Estimates from a network trained on simulations for possibly hypothetical materials (not calculations):

Calculations on TiCr2 on a β-Ga2O3(100) substrate with ML-r²SCAN with HSE06 band edges (remark: this method failed a lab check) yield an n-SBH of 0.2 eV.